NdMnN2 (space group P-3m1); ML-r2SCAN; R(450 nm) 31.0 %
tetragonal Sc₂Pt₃Bi (space group P4/mmm, #123); ML-r2SCAN; R(450 nm) 48.1 %
orthorhombic ScCu₃Pt₂ (space group Pmc2₁, #26); ML-r2SCAN; R(450 nm) 53.6 %
orthorhombic ZnFeIrW (space group Pmmn, #59); ML-r2SCAN; R(450 nm) 54.8 %
monoclinic Y₂InTe₄ (space group C2/m, #12); ML-r2SCAN+rVV10; R(450 nm) 38.1 %
Au3Ni4 (space group C2); ML-r2SCAN; R(450 nm) 57.7 %
rhombohedral ScPdCuGe (space group R3m, #160); ML-r2SCAN; R(450 nm) 42.5 %
tetragonal Zr₃Ni₂Ir (space group P4/mmm, #123); ML-r2SCAN; R(450 nm) 41.4 %
hexagonal HfScIn (space group P6₃/mmc, #194); ML-r2SCAN; R(450 nm) 45.5 %
tetragonal TiAg₂Au (space group I4̄m2, #119); ML-r2SCAN; R(450 nm) 44.3 %
cubic YFe₄S₁₂ (space group Im3̄, #204); ML-r2SCAN; R(450 nm) 40.4 %
rhombohedral Y₉Cu₂Hg₄PRu (space group R3̄m, #166); ML-r2SCAN; R(450 nm) 44.3 %